Fm-3m Pd(100) on P63/mmc BN(0001) was studied in ML-r2SCAN+rVV10 with HSE06 band edges (remark: this method failed a lab check), where its electron barrier equals 2.84 eV.
Fm-3m LuS(100) on Pnma Cs2S(100) was studied in ML-r2SCAN+rVV10 with HSE06 band edges (remark: this method failed a lab check), where its electron barrier equals 1.69 eV.